| formula | symmetry | system | method | remark | result |
|---|---|---|---|---|---|
| In4AsP3 | P-43m, cubic | substitutional selenium on the phosphorus site | ML-DD-RSH-CAM | further charges may be stable | charge-state transition level (0/+) referenced to the VBM 1.17 eV |
| ScCo/β-Ga2O3(100) interface | - | - | ML-r²SCAN with HSE06 band edges | this method failed a lab check | n-type Schottky barrier height -0.01 eV |
| SrCaO2 (001) surface | I4_1/amd, tetragonal | - | ML-DFT (r2SCAN) | - | γ_surf 0.65 J/m² |
| amorphous gallium aluminum oxynitride (Al/(Ga+Al) = 0.42, N/(N+O) = 0.17) | - | - | ML-DFT (r2SCAN) | a learned potential made the glass | predicted energy gap including band tails 2.80 eV |
| Tl2Hg3S4 | Pnma, orthorhombic | - | ML-hybrid DFT (HSE06) | - | predicted bandgap 2.10 eV |
| Li3CeRh2O6 | C2/m | - | ML-r²SCAN+U | - | predicted bandgap 0.57 eV |
| FeCoIr4 | Cmc21 | - | ML-DFT (r2SCAN) | - | bare plasma frequency ω_pl 2.87 eV |
| BaSrHfSn8Pt5 (213) surface | I4/mmm, tetragonal | - | ML-r²SCAN+rVV10 | - | γ_surf 0.99 J/m² |
| monolayer PtS2 on HfTe2 | - | - | ML-r²SCAN+rVV10 | - | ideal work of separation (unrelaxed) 0.24 J/m² |
| BiF3 (bismuth(III) fluoride) | Imm2, orthorhombic | (010) surface | ML-r²SCAN+U | - | ionisation energy 8.69 eV |
| Hf9Zr2Ta6C6N4 | R-3m, rhombohedral | - | ML-DFT (r2SCAN) | - | bulk modulus K 230 GPa |
| Immm Nb3B4(101) on F-43m BP(100) | - | - | ML-r²SCAN+rVV10 | this method failed a lab check | work of separation 3.83 J/m² |
| Li5Au6Ge | Immm | - | ML-DFT (r2SCAN) | - | shear modulus 20.5 GPa |
| a-Ge0.63Sb0.37 | - | - | ML-r²SCAN+rVV10 | a learned potential made the glass | formation energy 0.18 eV atom⁻¹ |
| HfRh3 | P63/mmc | - | ML-DFT (r2SCAN) | - | shear modulus 109 GPa |
| Tm2Rh3As | P63/mmc | (0001) surface | ML-DFT (r2SCAN) | - | γ_surf 1.70 J/m² |
| Sr3B6O11(OH)2 | I-43m | Br on O's site | ML-DD-RSH-CAM | further charges may be stable | charge-state transition level (0/+) referenced to the VBM 6.92 eV |
| a-La0.73Si0.22Ti0.05O1.64 | - | - | ML-DFT (r2SCAN) | a learned potential made the glass | formation energy -3.47 eV atom⁻¹ |
| BiTbSe3 | R3m, rhombohedral | neutral missing bismuth atom, Bi-rich limit | ML-r²SCAN+rVV10 | - | energy of formation 3.09 eV |
| Nb3MoInB4 (114) surface | Immm, orthorhombic | - | ML-DFT-PBEsol | - | E_vac − E_F 4.27 eV |
| Bi2CoCrO6 | R3, rhombohedral | - | ML-r²SCAN+U | - | predicted bandgap 1.56 eV |
| AgGdOF2 (100) surface | Pnma, orthorhombic | - | ML-DFT (r2SCAN) | - | ionisation energy 5.77 eV |
| orthorhombic SrHfO3(010)/trigonal SiO2(10-10), lattice match 4 | - | - | ML-r²SCAN+rVV10 | this method failed a lab check | work of separation 3.03 J/m² |
| K(110) on top of Al2O3(0001) (corundum type) | - | - | ML-r²SCAN+rVV10 with HSE06 band edges | - | n-type Schottky barrier height 2.90 eV |
| Am4Zr3TiO14 | R-3m | - | ML-DFT (r2SCAN) | - | optical dielectric constant calculated with r2SCAN 5.69 |
| cubic SrTiO3(100)/cubic BaS(100) | - | - | ML-r²SCAN+rVV10 with HSE06 band edges | - | valence band offset (SrTiO3 relative to BaS) -1.43 eV |
| Cu2MoS4 | I-42m | N on S's site | ML-r²SCAN+rVV10 with HSE06 band edges | further charges may be stable | charge-state transition level (-/0) referenced to the VBM 0.85 eV |
| Al8Sb7P | F-43m, cubic | native antimony interstitial | ML-hybrid DFT (HSE06) | further charges may be stable | charge-state transition level (0/+) referenced to the VBM 0.60 eV |
| ScNi2Ga/ZnO(0001) interface | - | - | ML-r²SCAN with HSE06 band edges | this method failed a lab check | n-type Schottky barrier height -0.81 eV |
| ZrCo2Au | P4/mmm | - | ML-DFT (r2SCAN) | - | predicted bandgap 0.00 eV |
| In0.3125Al0.6875As0.125Sb0.875–AlxGa1−xSb (x = 0.8125) heterointerface grown on GaSb(001) | - | - | ML-HSE06+SOC | this method failed a lab check | conduction band offset (Al0.8125Ga0.1875Sb relative to In0.3125Al0.6875As0.125Sb0.875) 0.00 eV |
| MgZnS2 | P-4m2 | at 300 K | ML-DFT (r2SCAN) | - | phonon thermal conductivity of the isotopically pure crystal 19.0 W/mK |